Neither calculated nor measured, every value below is a machine-learned model's estimate of what the named method would find. Some random noise has been added.

The value we adopt for the ML-predicted HSE06 interstitial trapping energy (energy before capture minus energy after, neutral charge states throughout) of the complex formed when one W atom in an interstitial position joins a single Al2V defect in germanium is 3.0 eV.
This section concerns the V_O defect and the N interstitial on neighbouring sites in bixbyite Y2O3, whose binding energy (neutral pair relative to its separate neutral parts, positive if bound) in ML-predicted HSE06 is 6.66 eV.
The ML-predicted HSE06 number for the pairing energy (isolated neutral defects minus neutral pair, positive if bound) of an interstitial Ru atom immediately neighbouring an extra Ag atom between lattice sites in GaN (P63mc) is about 1.6 eV.
Note that the ML-predicted HSE06 complex binding energy (sum of the two neutral formation energies minus that of the neutral pair) for the La monovacancy paired with a single Mg atom replacing La at nearest-neighbour distance in hexagonal La2O3 is -0.6 eV.
When a pair of adjacent defects in wurtzite AlN comprising interstitial Hf and an interstitial Li atom is treated with ML-predicted HSE06, the binding energy (neutral pair relative to its separate neutral parts, positive if bound) is about 0.3 eV.
When the Se_Si substitutional defect at an interface site in the Ti2AlN (MAX phase)/Si(110) stack (remark: an idealized interface) is treated with ML-predicted r2SCAN, the dopant segregation energy is about -2.5 eV.
System: Ti-ended Ti2AlC(0001) (211 MAX structure) covered first with 12.4 atoms of O per square nanometre and then with Ca(111) (remark: this method has passed no lab check, and failed one on pairs that react); functional: ML-predicted r2SCAN+rVV10; relaxed film-substrate work of separation: 3.0 J/m2.
This section concerns the 1NN complex of substitutional Ni with the N interstitial in germanium, whose binding energy (energy released when two neutral defects form a neutral pair) in ML-predicted HSE06 is 0.9 eV.
We consider the In(101)/Mo2C(111) (ζ-Fe2N structure) interface after the addition of 0.60 ML of Mn (remark: not checked against measurements), for which the ML-predicted r2SCAN impurity-modified work of separation is 2.5 J/m².
With exchange and correlation described by ML-predicted HSE06, the defect-pair binding energy for SiGe containing Li on the Ge sublattice and La at a site normally held by Si as nearest neighbours (remark: all defects neutral) is 3.4 eV.
For an overlayer of Pd(001) on BaO-ended cubic perovskite-type BaTiO3(001) with 5.0 Mn atoms per square nanometre at the buried interface (remark: not checked against measurements), the relaxed adhesion energy (work per area to split the interface, minimized over which surface keeps the impurity) expected from ML-predicted r2SCAN is about 1.2 J/m2.
Evaluating the cluster binding energy (isolated neutral vacancy and dopants minus the neutral cluster) for the dopant-decorated vacancy Sn3V in Si (Fd-3m) with ML-predicted HSE06 gives 2.9 eV.
The entry for Nb on the La sublattice in the first coordination shell of a vacancy left by a missing O atom in La2O3 (P-3m1) (remark: all defects neutral) records the ML-predicted HSE06 defect-pair binding energy as 0.3 eV.
The ML-predicted HSE06 number for the incremental interstitial binding energy of the vacancy-dopant cluster NV in germanium with interstitial Ti attached (remark: all defects neutral) is 4.8 eV.
